Surrogate-model predictions

Nb6C5 (021) (C2/m) grown on barium titanate (110) (P4mm); ML-r2SCAN+rVV10 (remark: this method failed a lab check: work of separation); work of interfacial separation 1.86 J m⁻²
ZrMo2 (110) (Fd-3m) grown on diiridium phosphide (100) (Fm-3m); ML-r2SCAN+rVV10; work of interfacial separation 6.13 J m⁻²
Ca2PI (0001) (R-3m) grown on SrMg2Bi2 (0001) (P-3m1); ML-r2SCAN+rVV10; work of interfacial separation 0.22 J m⁻²
I4/mmm WSi2(001) on Fmmm Cs2P3(001); ML-r2SCAN+rVV10 (remark: this method failed a lab check: work of separation); work of interfacial separation 0.38 J m⁻²
Fdd2 Y3Ge5(001) on Fm-3m VN(100); ML-r2SCAN+rVV10; work of interfacial separation 1.5 J m⁻²
chromium (111) (Im-3m) grown on magnesium (0001) (P63/mmc); ML-r2SCAN+rVV10; work of interfacial separation 2.28 J m⁻²
platinum silicide (100) (Pnma) grown on Ti2AlC (0001) (P63/mmc); ML-r2SCAN+rVV10; work of interfacial separation 4.44 J m⁻²
calcium sulfate (010) (Cmcm) grown on lithium zinc nitride (100) (F-43m); ML-r2SCAN+rVV10; work of interfacial separation 0.47 J m⁻²
indium monoselenide (0001) (P63/mmc) grown on SrZrN2 (10-14) (R-3m); ML-r2SCAN+rVV10; work of interfacial separation 0.57 J m⁻²
cobalt monogermanide (100) (C2/m) grown on antimony triiodide (10-11) (R-3); ML-r2SCAN+rVV10 (remark: this method failed a lab check: work of separation); work of interfacial separation 0.93 J m⁻²
rhenium (0001) coating on barium tungstate (101); ML-r2SCAN+rVV10 (remark: this method failed a lab check: a work of adhesion's change between two substrates); work of separation (WoS) 0.6 J m⁻²
Ti(0001) on OsO2(110) (rutile structure); ML-r2SCAN+rVV10 (remark: this method has passed no lab check, and failed one on pairs that react); work of separation (WoS) 6.44 J m⁻²